Values estimated by a neural network for possibly hypothetical materials.

Pt₁₂AlY₁₆La₂S₄ [C2/m, monoclinic] | ML-r²SCAN | wavelength (dip in reflectance) 440 nm
AlZnCuPt [F4̄3m, cubic] | ML-r²SCAN | wavelength (dip in reflectance) 493 nm
SnCoRh₄ [P4/mmm, tetragonal] | ML-r²SCAN | wavelength (dip in reflectance) 470 nm
Au₆W₈RhNi₂V₄La₃ [P6̄, hexagonal] | ML-r²SCAN | wavelength (dip in reflectance) 483 nm